Estimated by a model fitted to DFT

formula  space group  system  theory  remark  result
HfO₂  Pca2₁  Sc(Hf)-Lu(Hf)  ML-predicted hybrid DFT (HSE06)  -  binding energy E_b for Lu(Hf)⁰ + Sc(Hf)⁰ -> (Lu(Hf)-Sc(Hf))⁰ (energy cost of separating the pair) 0.83 eV
cubic GaSb  -  Sr(Ga)-Be(Ga)  estimated hybrid DFT (HSE06)  shallow levels aren't counted  (2−/−) thermodynamic transition level above the valence band edge 0.18 eV